Learned estimates of DFT results for real and hypothetical materials (not simulated directly):

ML-HSE06 + SOC predicts that AlAs0.25Sb0.75/In0.25Al0.75As0.3125Sb0.6875 on In0.375Al0.625As(001) (remark: this method failed a lab check) has a conduction band lineup (In0.25Al0.75As0.3125Sb0.6875 measured from AlAs0.25Sb0.75) of 0.04 eV.
an ML model of a learned potential gives non-crystalline Sc0.46Si0.4Al0.14Ox a mass density (ρ) of 3.01 g/cc.